Calculated results with some random noise added

## alpha-Al2O3 (R-3c), Mg on Al's site next to N on O's site
approximate HSE06 results
ε(0/-1) − Ev: 1.87 eV

## wurtzite gallium(III) nitride (P6₃mc, No. 186), Mn–P defect pair (Mn_Ga–P_N)
approximate HSE06 results
pairing energy for Mn_Ga (q = -1) + P_N (q = 0) → (Mn_Ga-P_N) (q = -1) (isolated defects minus complex): -0.17 eV

## beta-silicon carbide, C–vacancy defect pair (C_Si–Va_Si)
approximate HSE06 results
remark: C_Si–v_Si can rearrange into a lower defect; v_Si can rearrange into a lower defect
pairing energy for C_Si (q = 0) + Va_Si (q = -1) → (C_Si-Va_Si) (q = -1) (isolated defects minus complex): 0.42 eV